ML estimates for known or invented materials

We ran ML-r2SCAN+rVV10 with HSE06 band edges on a TbAs (100)/Li<sub>2</sub>S (111) Schottky contact (remark: this method failed a lab check; 4f levels left out) and found that its E<sub>F</sub> − E<sub>v</sub> at the interface is 2.24 eV.
When orthorhombic FePt<sub>5</sub>Ru<sub>6</sub> (Cmmm, #65) is calculated with ML-r2SCAN meta-GGA, the Young's modulus E is 381 GPa.
We ran ML-r2SCAN + SOC on monoclinic zinc chromate(VI) (ZnCrO<sub>4</sub>) (P2<sub>1</sub>/c, #14) and found that its k-linear spin-splitting coefficient of the valence band is 0.0000 eV Å.
When triclinic GaHf<sub>3</sub>Ir<sub>2</sub>PdRh<sub>2</sub> (P-1, #2) is calculated with ML-r2SCAN meta-GGA, the elastic stiffness constant C<sub>66</sub> is 91.4 GPa.
We ran ML-r2SCAN meta-GGA on tetragonal Ga<sub>2</sub>MgO<sub>18</sub>Si<sub>4</sub>Tm<sub>4</sub> (P4<sub>1</sub>22, #91) and found that its magnitude of the hydrostatic piezoelectric coefficient d<sub>h</sub> is 0.00 pC/N.
We ran ML-HSE06 + SOC on the ZnTe<sub>0.3125</sub>S<sub>0.6875</sub>/Sn<sub>0.0625</sub>Si<sub>0.9375</sub> heterojunction on a (110) Si<sub>0.25</sub>Ge<sub>0.75</sub> substrate and found that its estimated energy gap of the first layer is 1.92 eV.
We ran ML-r2SCAN meta-GGA on tetragonal Al<sub>8</sub>Cu<sub>3</sub>FeMo<sub>3</sub>Ni<sub>3</sub> (P4/mmm, #123) and found that its absorptive part of the interband relative permittivity at 5 eV is 9.9.
When orthorhombic N<sub>4</sub>Na<sub>2</sub>ReY (I2<sub>1</sub>2<sub>1</sub>2<sub>1</sub>, #24) is calculated with ML-HSE06 hybrid DFT, the estimated minimum direct band gap with spin-orbit coupling is 2.75 eV.